Surrogate-model predictions

[ML-HSE06] β-Si3N4, Al on Si's site next to Y on Si's site (remark: shallow levels aren't counted): transition level above valence band (+1/0) = 0.14 eV
[estimated HSE06] antiferrodistortive SrTiO3, As_Sr-Be_Ti complex: association energy for As_Sr(-1) + Be_Ti(-2) → As_Sr–Be_Ti(-3) = 0.14 eV
[surrogate HSE06] hexagonal La2O3, complex of a sodium interstitial defect and a vanadium interstitial defect: Eb (neutral defects, positive = bound) = 0.83 eV
[ML-HSE06] wurtzite GaN (P63mc), N vacancy paired with the Cl-on-N substitution at nearest-neighbour distance: binding energy for E_F pinned at mid-gap = -0.58 eV